Estimated by a model fitted to DFT

* fcc Au (110)/orthorhombic GeSe (100) interface: estimated r2SCAN+rVV10 (remark: this method failed a lab check: work of separation) interfacial work of separation 1.1 J m⁻²